| Compound | Space group | Theory | Estimated Eg^dir [eV] |
|---|---|---|---|
| Be2(BO3)(NO3) | P21 | ML-HSE | 5.4 |